These calculated values have been blurred a little, so none is exact

Task: estimate the approximate HSE06 result for Nb on Ti's site next to a vacancy of Ti in tetragonal SrTiO3 in I4/mcm (remark: sensitive to the host's soft mode; the perfect host can distort, which the reference lacks; the host may rearrange around Nb_Ti–v_Ti(0); Nb_Ti–v_Ti can rearrange into a lower defect; the host may rearrange around v_Ti(0); v_Ti can rearrange into a lower defect).
Answer: binding energy E_b (neutral defects, positive if bound) 2.12 eV

Task: estimate the approximate HSE06 result for the hydrogen–silicon complex (Hᵢ–Si_{C}) in 4H-carborundum in P6₃mc, hexagonal.
Answer: binding energy E_b ((Si_{C}–Hᵢ)[−1] formed from Si_{C}[0] + Hᵢ[−1], positive if bound) 0.35 eV

Q: What does approximate HSE06 give for the hydrogen–indium complex (Hᵢ–In_{Zn}) in ZnSe (zinc monoselenide)?
A: The binding energy E_b ((In_{Zn}–Hᵢ)[+2] formed from In_{Zn}[+1] + Hᵢ[+1], positive if bound) is -0.58 eV.

Q: What does approximate HSE06 give for F on O's site next to P on Si's site in Si2N2O in Cmc21 (remark: some electrons of F_O–P_Si(-4) may be the host's own; F_O–P_Si(-4) may not be converged)?
A: The (−2/−4) level relative to the valence band maximum is 6.36 eV.

Task: estimate the approximate HSE06 result for the boron–aluminum complex (B_{Si}–Al_{Si}) in Si (elemental silicon).
Answer: binding energy E_b ((Al_{Si}–B_{Si})[−2] formed from Al_{Si}[−1] + B_{Si}[−1], positive if bound) 0.01 eV

Q: What does approximate HSE06 give for Ga on Ge's site next to Si on Ge's site in rutile GeO2 in P42/mnm?
A: The binding energy E_b ((Ga_{Ge}–Si_{Ge})[0] formed from Ga_{Ge}[0] + Si_{Ge}[0], positive if bound) is 0.32 eV.

Q: What does approximate HSE06 give for iron hopping between interstitial positions in zircon-type ZrSiO₄ (charge state +3, unpaired electrons: 5)?
A: The migration barrier along [0 0 1] is 0.07 eV.

Q: What does approximate HSE06 give for the gallium–boron complex (Ga_{Si}–B_{Ge}) in zinc-blende SiGe (alloy with ordered site occupancy)?
A: The binding energy E_b (p-type limit, E_F = E_v, positive if bound) is -0.47 eV.